Estimated by a model fitted to DFT

Formula  Symmetry  Case  Theory  Remark  Result
cassiterite (SnO2)  -  one W atom in place of a host Sn atom and substitutional Hf on the Sn site side by side  estimated HSE06  shallow levels aren't counted  distance of the +2/+1 level below the conduction band 0.58 eV
zinc-blende ZnTe  -  interstitial Cr next to interstitial H  ML-predicted HSE06  -  binding energy (positive if they attract) (between neutral defects) 1.75 eV
HfZrO4  Pc  Ca on interstitial sites [+2], ordered ferroelectric  estimated HSE06  -  migration energy 2.1 eV
crystalline InGaZnO4, with Ga and Zn ordered in rows  -  nearest-neighbour configuration of the Y-on-Ga substitution and the Re_In substitutional defect  ML-HSE06  -  energy lowering upon pairing, Re_In(+3) + Y_Ga(0) → Re_In–Y_Ga(+3) 0.14 eV